{"formula": "Zr3ZnN", "sg": "Cmcm", "case": "V(N)^{×} defect, N-rich", "xc": "ML-r2SCAN meta-GGA", "defect formation energy [eV]": 4.8}